Machine-learning estimates, not calculations

{"formula": "hexagonal Ti₂AlC(0001) on top of cubic YH₂(110)", "xc": "surrogate r²SCAN+rVV10", "work of separation [J/m²]": 1.89}
{"formula": "P-3m1 ZrTe2(0001) on P-6m2 WC(10-10)", "xc": "surrogate r²SCAN+rVV10", "work of separation [J/m²]": 0.49}
{"formula": "Rh(001) on NaTaO3(120) (orthorhombic perovskite structure)", "xc": "surrogate r²SCAN+rVV10", "remark": "this method failed a lab check: a work of adhesion's change between two substrates", "work of separation [J/m²]": 1.3}
{"formula": "Pnma SnSe(100) on P42/mnm TiO2(101)", "xc": "surrogate r²SCAN+rVV10", "work of separation [J/m²]": 0.43}
{"formula": "I4/mmm In(001) on F-43m CdSe(110)", "xc": "surrogate r²SCAN+rVV10", "remark": "this method failed a lab check: work of separation", "work of separation [J/m²]": 0.52}
{"formula": "orthorhombic P(010) on top of orthorhombic perovskite NdRhO₃(100)", "xc": "surrogate r²SCAN+rVV10", "work of separation [J/m²]": 0.97}
{"formula": "orthorhombic Sr₂SnS₄(010) on top of cuprite Cu₂O(110)", "xc": "surrogate r²SCAN+rVV10", "work of separation [J/m²]": 1.36}
{"formula": "tetragonal TaMoN(001) on top of tetragonal BaS₃(001)", "xc": "surrogate r²SCAN+rVV10", "remark": "this method failed a lab check: work of separation", "work of separation [J/m²]": 1.01}
{"formula": "hexagonal Ho(101̄0) on top of tetragonal Pd₄Se(001)", "xc": "surrogate r²SCAN+rVV10", "work of separation [J/m²]": 4.31}
{"formula": "CaCO₃(101̄4) (calcite type)/Re(0001) interface", "xc": "surrogate r²SCAN+rVV10", "remark": "this method failed a lab check: a work of adhesion's change between two substrates", "work of separation [J/m²]": 0.97}
{"formula": "cubic ZnSe(100) on top of tetragonal SnO(001)", "xc": "surrogate r²SCAN+rVV10", "work of separation [J/m²]": 0.53}
{"formula": "tetragonal WB(001) on top of hexagonal VP(101̄0)", "xc": "surrogate r²SCAN+rVV10", "work of separation [J/m²]": 3.87}
{"formula": "tetragonal Sr₄P₂O(001) on top of tetragonal Ba₂ZrO₄(001)", "xc": "surrogate r²SCAN+rVV10", "work of separation [J/m²]": 0.71}
{"formula": "hexagonal Ru(101̄1) on top of cubic YbHg(110)", "xc": "surrogate r²SCAN+rVV10", "work of separation [J/m²]": 3.19}
{"formula": "hexagonal MoSe₂(0001) on top of rhombohedral BaTiO₃(112̄0)", "xc": "surrogate r²SCAN+rVV10", "work of separation [J/m²]": 0.35}
{"formula": "face-centered cubic Pt(111) on top of B1 ThSe(100)", "xc": "surrogate r²SCAN+rVV10", "work of separation [J/m²]": 3.83}
{"formula": "Si-ended Mo₅Si₃(110) (W5Si3 type)/Ba(110) interface", "xc": "surrogate r²SCAN+rVV10", "remark": "this method has passed no lab check, and failed one on pairs that react", "work of separation [J/m²]": 1.9}
{"formula": "orthorhombic NbB(010) on top of monoclinic HfO₂(101̄)", "xc": "surrogate r²SCAN+rVV10", "remark": "this method failed a lab check: work of separation", "work of separation [J/m²]": 2.54}
{"formula": "Fd-3m LuRh2(110) on P-3m1 Zr5Te6(11-20)", "xc": "surrogate r²SCAN+rVV10", "work of separation [J/m²]": 2.95}
{"formula": "Co-ended CoSi(111) (FeSi type)/Sc(0001) interface", "xc": "surrogate r²SCAN+rVV10", "remark": "this method has passed no lab check, and failed one on pairs that react", "work of separation [J/m²]": 3.78}
{"formula": "CsCl-type ErMg(100) on top of hexagonal Ti(101̄0)", "xc": "surrogate r²SCAN+rVV10", "work of separation [J/m²]": 2.83}
{"formula": "IrO₂(101) (rutile type)/Pd(001) interface", "xc": "surrogate r²SCAN+rVV10", "remark": "this method has passed no lab check, and failed one on pairs that react", "work of separation [J/m²]": 2.52}
{"formula": "B35 CoSn(0001) on top of cubic Laves phase NdMg₂(100)", "xc": "surrogate r²SCAN+rVV10", "work of separation [J/m²]": 2.91}
{"formula": "Fm-3m Al(111) on Pnma Ca3SiO(110)", "xc": "surrogate r²SCAN+rVV10", "remark": "this method failed a lab check: work of separation", "work of separation [J/m²]": 1.2}
{"formula": "MgCu2-type ScNi₂(100) on top of cubic CsPbF₃(100)", "xc": "surrogate r²SCAN+rVV10", "remark": "this method failed a lab check: work of separation", "work of separation [J/m²]": 2.54}
{"formula": "monoclinic As₂Se₃(010) on top of cubic CaSe(100)", "xc": "surrogate r²SCAN+rVV10", "work of separation [J/m²]": 0.39}
{"formula": "Pm-3m CoAl(111) on Pnma PdGe(111)", "xc": "surrogate r²SCAN+rVV10", "work of separation [J/m²]": 4}
{"formula": "I41/amd LuPO4(100) on I41/amd ZrSiO4(100)", "xc": "surrogate r²SCAN+rVV10", "work of separation [J/m²]": 2.28}
{"formula": "cubic CoSi(100) on top of hexagonal LaSeF(101̄2)", "xc": "surrogate r²SCAN+rVV10", "remark": "this method failed a lab check: work of separation", "work of separation [J/m²]": 1.12}
{"formula": "I41/amd Mo2N(001) on P-3m1 Sc2C(0001)", "xc": "surrogate r²SCAN+rVV10", "work of separation [J/m²]": 3.25}
{"formula": "tetragonal WSi₂(001) on top of tetragonal Ti₄O₅(001)", "xc": "surrogate r²SCAN+rVV10", "work of separation [J/m²]": 2.41}
{"formula": "rhombohedral MoB₂(101̄4) on top of cubic ScAl₃(110)", "xc": "surrogate r²SCAN+rVV10", "work of separation [J/m²]": 3.52}